Machine-learning estimates for real and hypothetical materials (not simulated directly):

Calculations on AgMn2Te4 in Fd-3m, cubic with ML-r2SCAN+rVV10 yield a compression modulus of 55 GPa. With ML-r²SCAN, we obtain for Pd4AuGaP in Cmcm, orthorhombic a compression modulus of 158 GPa. With ML-r²SCAN, we obtain for HfV3N4 in Pm-3m, cubic a compression modulus of 261 GPa. Calculations on Er3Ga8SiIr6Rh6 in R3m with ML-r²SCAN yield a compression modulus of 192 GPa. Calculations on ScTiZn2 in P4/mmm, tetragonal with ML-r²SCAN yield a compression modulus of 96 GPa. With ML-r²SCAN, we obtain for In2Hf2Ta2N3 in P-3m1, trigonal a compression modulus of 176 GPa. With ML-r2SCAN+rVV10, we obtain for BaSr3Al4O10 in P-1 a compression modulus of 94 GPa. With ML-r²SCAN, we obtain for YLaCa4Ru8Si8 in P4mm a compression modulus of 77 GPa. Calculations on NbSnTe in F-43m with ML-r²SCAN yield a compression modulus of 83 GPa. Calculations on NaTa2Te4 in Pm, monoclinic with ML-r²SCAN yield a compression modulus of 38.9 GPa. Calculations on K6Mg15P2F46 in C2 with ML-r2SCAN+rVV10 yield a compression modulus of 60 GPa. Calculations on YCoPdSn2 in I-4m2, tetragonal with ML-r²SCAN yield a compression modulus of 96 GPa. Calculations on FeAlRh2O6 in Pmma, orthorhombic with ML-r2SCAN+U+rVV10 yield a compression modulus of 233 GPa. Calculations on Sc3TaV4Ga3C5 in P63/mmc, hexagonal with ML-r²SCAN yield a compression modulus of 166 GPa. With ML-r²SCAN, we obtain for YSc3Zn4 in P4/mmm, tetragonal a compression modulus of 77 GPa. With ML-r²SCAN, we obtain for Mg2BiGaO6 in P-1, triclinic a compression modulus of 143 GPa.